Estimates for ideal, clean interfaces

Calculations on an InSb (111)A [F$\bar{4}$3m]/Mg$_2$Sn (111) [Fm$\bar{3}$m] junction with surrogate r2SCAN+rVV10 yield a work of interfacial separation of 0.98 J/m2.
With surrogate r2SCAN+rVV10, we obtain for a CaO$_2$ (001) [I4/mmm]/ZrO$_2$ (11$\bar{1}$) [P2$_1$/c] junction a work of interfacial separation of 0.9 J/m2.
Calculations on a HfC (100) [Fm$\bar{3}$m]/HfB$_2$ (10$\bar{1}$1) [P6/mmm] junction with surrogate r2SCAN+rVV10 yield a work of interfacial separation of 2.77 J/m2.
Calculations on Be (0001) deposited on AlF$_3$ (01$\bar{1}$2) with surrogate r2SCAN+rVV10 (remark: this method failed a lab check: a work of adhesion's change between two substrates) yield a work of separation (WoS) of 0.36 J/m2.
Calculations on an Y$_2$BiO$_2$ (001) [I4/mmm]/NiB (110) [Cmcm] junction with surrogate r2SCAN+rVV10 yield a work of interfacial separation of 3.1 J/m2.
Calculations on I4/mcm W2B(211) on Pm-3m Ca3SnO(110) with surrogate r2SCAN+rVV10 (remark: this method failed a lab check: work of separation) yield a work of interfacial separation of 1.65 J/m2.
Calculations on a TaP (101) [I4$_1$md]/Zn$_2$V$_2$O$_7$ (111) [C2/m] junction with surrogate r2SCAN+rVV10 (remark: this method failed a lab check: work of separation) yield a work of interfacial separation of 1.8 J/m2.
Calculations on Pm-3m Sc3InN(100) on Fm-3m Pt(110) with surrogate r2SCAN+rVV10 yield a work of interfacial separation of 4.83 J/m2.